# Properties predicted by machine learning for materials that may not exist (not calculations)

formula & space group & functional & result \\
\hline
VCr14Fe & P-6m2 & ML-r2SCAN meta-GGA & bare Drude plasma energy 2.32 eV \\
PdCr$_{4}$ & Pmmn & ML-r2SCAN meta-GGA & crystallographic density D$_{x}$ 7.64 g/cm³ \\